formula & space group & theory & electron mass (in the ab plane) [m_e] \\
\hline
Cs$_{3}$PdZn$_{2}$F$_{9}$ & P$\bar{3}$m1 & ML-r²SCAN & 3.2 \\
PrOBr & P4/nmm & ML-r²SCAN & 0.57 \\
FePm$_{2}$S$_{4}$ & I$\bar{4}$ & ML-r²SCAN & 5.5 \\
Sr2MnPdO6 & R-3m & ML-r2SCAN+U & 2.20 \\
Dy$_{3}$NiGaSe$_{7}$ & P6$_{3}$ & ML-r²SCAN & 7.1 \\
TeS2 & P-3m1 & ML-r2SCAN+rVV10 & 0.156 \\
Ba$_{3}$CdS$_{4}$ & P4/mmm & ML-r²SCAN & 0.33 \\
TlAg$_{2}$CrCl$_{6}$ & R3 & ML-r2SCAN+U+rVV10 & 6.2 \\
NaHg$_{2}$InS$_{4}$ & I$\bar{4}$2m & ML-r²SCAN & 0.142 \\
YAg$_{3}$Ge$_{2}$F$_{10}$ & P312 & ML-r²SCAN & 0.79 \\
RbYGeBr6 & P312 & ML-r2SCAN+rVV10 & 3.0 \\
KSrInF$_{6}$ & P312 & ML-r²SCAN & 0.70 \\
LiAg$_{2}$Au$_{3}$F$_{12}$ & R$\bar{3}$m & ML-r²SCAN & 4.1 \\
AgPF6 & P42/mcm & ML-r²SCAN & 0.62 \\
ZrH$_{20}$C$_{28}$Br$_{3}$N$_{7}$ & R$\bar{3}$m & ML-r2SCAN+rVV10 & 6.5 \\
Cs$_{2}$NaScBr$_{6}$ & R$\bar{3}$m & ML-r2SCAN+rVV10 & 4.6 \\
ordered Mg$_{0.75}$Cd$_{0.25}$Cl$_{2}$ & R$\bar{3}$m & ML-r2SCAN+rVV10 & 0.44 \\
Ni$_{3}$V$_{2}$W(PO$_{4}$)$_{6}$ & R3 & ML-r2SCAN+U & 28.2 \\
Na$_{2}$BaZrF$_{8}$ & I$\bar{4}$ & ML-r²SCAN & 18.2 \\
LiNd3GeS7 & P63 & ML-r²SCAN & 1.29 \\
BiMn$_{2}$ScO$_{6}$ & R3 & ML-r2SCAN+U & 1.56 \\
Fe$_{3}$V$_{2}$W(AsO$_{4}$)$_{6}$ & R3 & ML-r2SCAN+U & 17.5 \\
CaInN & P6$_{3}$mc & ML-r²SCAN & 0.31 \\
ZnSiP2 & I-42d & ML-r²SCAN & 0.31 \\
GaGePS & P3m1 & ML-r2SCAN+rVV10 & 0.39 \\
ZnInAlS$_{4}$ & I$\bar{4}$ & ML-r2SCAN+rVV10 & 0.255 \\
RbCs2LuV2O8 & P-3m1 & ML-r²SCAN & 1.45 \\
NiMn$_{5}$(PO$_{4}$)$_{6}$ & R3 & ML-r2SCAN+U & 2.9 \\
Sc7SiBSe2N8 & R-3 & ML-r²SCAN & 0.89 \\
Ta3Ga2BiPtRh2 & I-42d & ML-r²SCAN & 0.39 \\
Sr$_{2}$CaO$_{2}$(CO$_{3}$) & I4/m & ML-r²SCAN & 0.73 \\
SrMg$_{3}$Br$_{8}$ & R$\bar{3}$m & ML-r2SCAN+rVV10 & 0.32 \\